formula	symmetry	case	theory	result
monoclinic KTlGe$_{2}$Te$_{4}$	P2$_{1}$/c, no. 14	temperature: 300	ML-r2SCAN+rVV10	κ$_{L}$ (avg., isotopically pure, 300 K, r2SCAN-BTE) 0.298 W m-1 K-1
monoclinic Hg$_{3}$Mo$_{4}$W$_{4}$Se$_{16}$	P2$_{1}$/c, no. 14	evaluated at temperature T = 300 K	ML-r2SCAN+rVV10	phonon thermal conductivity of the isotopically pure crystal 4.6 W m-1 K-1
monoclinic Cd$_{2}$Si$_{3}$Se$_{7}$S	Cm, no. 8	-	ML-r²SCAN	κ$_{L}$ (avg., isotopically pure, 300 K, r2SCAN-BTE) 1.34 W m-1 K-1
monoclinic Ba$_{2}$ZnAsN	P2$_{1}$/m, no. 11	evaluated at temperature T = 300 K	ML-r²SCAN	phonon thermal conductivity of the isotopically pure crystal 2.31 W m-1 K-1
tetragonal AuAlSiTe$_{4}$	I-4, no. 82	temperature: 300	ML-r2SCAN+rVV10	κ$_{L}$ (avg., isotopically pure, 300 K, r2SCAN-BTE) 1.23 W m-1 K-1
orthorhombic Cu$_{2}$Zr$_{7}$O$_{16}$	Fddd, no. 70	temperature: 300	ML-r²SCAN	κ$_{L}$ (avg., isotopically pure, 300 K, r2SCAN-BTE) 2.96 W m-1 K-1
rhombohedral AgCu$_{2}$PS$_{4}$	R3, no. 146	evaluated at temperature T = 300 K	ML-r²SCAN	phonon thermal conductivity of the isotopically pure crystal 0.89 W m-1 K-1
orthorhombic La(CN$_{2}$)Cl	Cmcm, no. 63	evaluated at temperature T = 300 K	ML-r²SCAN	phonon thermal conductivity of the isotopically pure crystal 3.9 W m-1 K-1